# Output of a DFT surrogate (not calculations)

formula; symmetry; functional; result
orthorhombic ordered GaSb0.125As0.875; Pmm2, orthorhombic; ML-r2SCAN+rVV10 and r2SCAN; conduction-band Fröhlich electron–phonon coupling constant 0.05
orthorhombic Ag2LaRu; Cmcm, orthorhombic; ML-r2SCAN+rVV10; Im ε_inter at ħω = 0.75 eV 34
triclinic AuSbS4; P-1, triclinic; ML-r2SCAN+SOC; spin splitting of the conduction band 0 meV
triclinic LaAuInGa2; P-1, triclinic; ML-r²SCAN; bulk modulus of elasticity 78 GPa
Mg3Zn3CdSeS6; P-1; ML-r2SCAN+rVV10 shifted to the HSE06 gap; direct absorption onset at α = 10 μm⁻¹ 4.5 eV
monoclinic NaNb(PO4)2; C2/m, monoclinic; ML-r2SCAN+U; Pugh's ratio B/G 1.3
cubic Cs2LiYbF6; Fm-3m, cubic; ML-r2SCAN shifted to the HSE06 gap; direct absorption onset at α = 10 μm⁻¹ 9.4 eV
monoclinic Tb3GaTe2; C2/m, monoclinic; ML-r2SCAN+rVV10; Im ε_inter at ħω = 1.25 eV 15